# Values estimated by a neural network

[ML-r2SCAN+rVV10 with HSE06 band edges] Mg(0001) on CaF2(111) (fluorite structure): n-type Schottky barrier height = 2.46 eV
[ML-r2SCAN+rVV10 with HSE06 band edges] Cu(001)/CaF2(110) (fluorite structure): n-type Schottky barrier height = 4.24 eV
[ML-r2SCAN+rVV10 with HSE06 band edges] Cu(111)/HfSiO4(100) (zircon structure): n-type Schottky barrier height = 2.67 eV
[ML-r2SCAN+rVV10 with HSE06 band edges] Hf(0001) on MgAl2O4(001) (spinel structure): n-type Schottky barrier height = 2.32 eV
[ML-r2SCAN+rVV10 with HSE06 band edges] In(101)/SnO2(110) (rutile structure): n-type Schottky barrier height = -0.49 eV
[ML-r2SCAN+rVV10 with HSE06 band edges] Ir(001)/B2O3(01−11) (trigonal boria structure): n-type Schottky barrier height = 4.08 eV
[ML-r2SCAN+rVV10 with HSE06 band edges] Mo(110) on CeO2(111) (fluorite structure): n-type Schottky barrier height = 0.69 eV
[ML-r2SCAN+rVV10 with HSE06 band edges] Ce(001) on NaCl(001) (rock salt structure): n-type Schottky barrier height = 1.38 eV